1. Ca-Ni-Al compound CaNi6Al12 (P4/mmm): ML-r²SCAN estimated band-gap energy 0.00 eV
2. CsInF3 (R3m): ML-r²SCAN estimated band-gap energy 3.41 eV